Machine-learning estimates, not calculations

compound & case & functional & remark & result \\
\hline
rutile SnO2 & complex of substitutional C on the Sn site and N occupying one O site at nearest-neighbour separation & ML-predicted HSE06 & - & energy lowering upon pairing, C_Sn(0) + N_O(-1) → C_Sn–N_O(-1) 0.75 eV \\
3C-SiC & interstitial Sn atoms with charge 0 & estimated r2SCAN & - & migration barrier 2.68 eV \\
polar orthorhombic HfO2 & Cr interstitial and F occupying one O site on neighbouring sites & ML-HSE06 & shallow levels aren't counted & +2/+1 ionization level above the VBM 3.6 eV \\
Hf0.5Zr0.5O2 in hafnia's polar orthorhombic form, with Hf and Zr in alternate (001) planes & Hf in place of one O atom beside Be on the Zr site & ML-predicted HSE06 & - & complex binding energy, Be_Zr(-2) + Hf_O(+6) → Be_Zr–Hf_O(+4) 4.85 eV \\